These calculated values have been blurred a little, so none is exact.

Applied to a pair made of carbon at the oxygen position and strontium at the hafnium position (C_O–Sr_Hf) in monoclinic HfO2 (P2_1/c), approximate PBE0 gives the (3−/4−) charge transition level above the VBM as about 5.12 eV.
The table lists the approximate DFT-HSE06 (+/0) charge transition level above the VBM for a pair made of boron at the magnesium position and titanium at the magnesium position (B_Mg–Ti_Mg) in MgO (Fm-3m) (remark: B_Mg–Ti_Mg can rearrange into a lower defect) as about 5.8 eV.
Density functional theory with approximate DFT-r2SCAN puts the (0/−) charge transition level above the VBM for a pair made of beryllium at the aluminum position and titanium at the aluminum position (Be_Al–Ti_Al) in 2H-AlN at 4.41 eV.
Method: approximate DFT-HSE06; property: (+/0) charge transition level above the VBM; structure: a pair made of boron at the silicon position and a missing silicon atom (B_Si–v_Si) in zincblende SiGe (ordered alloy structure) (remark: B_Si–v_Si(+1) can rearrange into a lower defect; B_Si–v_Si can rearrange into a lower defect); value: about 0.1 eV.
Modelling a pair made of fluorine at the carbon position and phosphorus at the carbon position (F_C–P_C) in 4H-SiC (remark: F_C–P_C(+4) may not be converged) with approximate DFT-HSE06, one finds that the (4+/2+) charge transition level above the VBM is about 0.5 eV.
With approximate DFT-r2SCAN, the (4+/3+) charge transition level above the VBM for an oxygen divacancy (v_O–v_O) in monoclinic ZrO2 (P2_1/c) is about 2.58 eV.
Applied to a pair made of fluorine at the oxygen position and a hydrogen interstitial (F_O–H_i) in ferroelectric orthorhombic HfO2, approximate DFT-r2SCAN gives the (0/2−) charge transition level above the VBM as 3.9 eV.
The (2+/0) charge transition level above the VBM obtained with approximate DFT-r2SCAN for a pair made of gallium at the tin position and yttrium at the tin position (Ga_Sn–Y_Sn) in alpha-SnO (P4/nmm) is -0.09 eV.
What does approximate PBE0 give for the (+/−) charge transition level above the VBM of Cl on O's site next to Y on Al's site in alpha-Al2O3 (R-3c) (remark: the host may rearrange around Cl_O–Y_Al(-1))? 8.86 eV.
For the (3+/2+) charge transition level above the VBM of a pair made of aluminum at the zirconium position and nitrogen at the oxygen position (Al_Zr–N_O) in monoclinic ZrO2, approximate DFT-r2SCAN yields about 0.93 eV.
